ML estimates for real and hypothetical materials (not first-principles results).

tetragonal Ag₁₆Ni₇SeO₃₂ (space group I4̄, No. 82) | ML-PBEsol | E_f -0.41 eV per atom
LaFeZnSi2 (space group I-4m2) | ML-HSE06 | estimated band gap Eg 0.00 eV
cubic Y₁₂Ni₆Tl intermetallic (space group Im3̄, No. 204), (100) face | ML-r2SCAN | electron work function 3.12 eV
monoclinic Mg₁₂Nb₂Te₉Rh₂Au₁₄ (space group Cm, No. 8) | ML-r2SCAN | estimated band gap Eg 0.00 eV
Fe2O3 (space group R-3c), (11-20) surface | an ML model of the study of adsorption in HSE06 (starting from r2SCAN's structures) | HSE06-calculated oxygen adsorption energy ΔE_O 2.71 eV
Pm-3m Ti3InN(100) on R-3c Al2O3(01-12) | ML-r2SCAN+rVV10 (remark: this method failed a lab check) | ideal work of separation (W_sep) 2.33 J/m²
amorphous Al₂O₃ with a RuV overlayer | ML-r2SCAN (remark: a learned potential made the glass; this method failed a lab check) | effective work function 4.14 eV
amorphous Si₀.₅₅Y₀.₂₈Al₀.₁₇O₁.₁₄N₀.₄₂ | an ML model of a learned potential | density 3.49 g cm⁻³
amorphous HfO₂ with a CdPt overlayer, interfacial oxygen 2 nm⁻² | ML-r2SCAN (remark: a learned potential made the glass; this method failed a lab check) | effective work function 5.01 eV
NaLi2Si6N9 (space group P-1) | ML-evGW0 | estimated band gap Eg 6.53 eV
trigonal Sr₂Al₃Sn intermetallic (space group P3m1, No. 156) | ML-r2SCAN | estimated band gap Eg 0.00 eV
GaF₃(011̄2)/V₂O₅(001) heterointerface | ML-r2SCAN+rVV10 with HSE06 band edges | Ev(GaF₃) - Ev(V₂O₅) -2.59 eV
hexagonal NdMg₅ intermetallic (space group P6/mmm, No. 191) | ML-r2SCAN | Drude plasma energy ħΩ_p 3.76 eV
Y₂SiO₅(101̄)/Sb₂S₃(101) interface | ML-r2SCAN+rVV10 (remark: this method failed a lab check) | ideal work of separation (W_sep) 0.56 J/m²
(Sr,Ge)Ox-inserted amorphous SiO₂/HfO₂ (inserted cations: 75% Sr, 25% Ge) | ML-r2SCAN (remark: a learned potential made the glass; this method failed a lab check; the HfO2 is largely crystalline) | threshold voltage shift ΔVth -0.923 V
Y8GeSi7 (space group C2) | ML-r2SCAN | intrinsic resistivity at 300 K 59 uOhm cm